Estimated by a model fitted to DFT

Crystal  Space group  System  Functional  Remark  Result
monoclinic HfO2  -  nearest-neighbor pair of a Si atom occupying an O site and Nb on the Hf site  ML-HSE06  shallow levels aren't counted  ε(+1/-1) − E_V 3.02 eV
α-Al2O3  R-3c  complex of Mn at an interstitial site and a single Ga atom replacing Al at nearest-neighbour separation  ML-estimated HSE06  shallow levels aren't counted  ε(+1/0) above the valence band maximum 5.3 eV